Estimates, from a fitted model

For each compound: ML-estimated bulk modulus [GPa]; ML-estimated maximum zone-centre phonon frequency [THz]; ML-estimated Debye temperature [K]; ML-estimated thermal conductivity [W/m·K]; ML-estimated modulus of rigidity [GPa]
Nb-Os compound NbOs 270 5.0 326 32 97
calcium cadmium fluoride (CaCd4F10) 100 12 338 1.8 32.3
In0.88Ga0.12As 60 7.2 249 8 29.9
KMnCr2V3H4O14 68 53 442 2.2 34.4
AgSi2As3 75 13 277 2.5 30.8
nickel tin sulfide (NiSnS) 100 10 331 2.8 49.4
monoclinic rubidium tin telluride (Rb3SnTe3) (C2/c) 13 5.2 126 0.53 7.1
strontium gallium selenide (SrGa2Se4) 35 8.6 223 1.4 20.8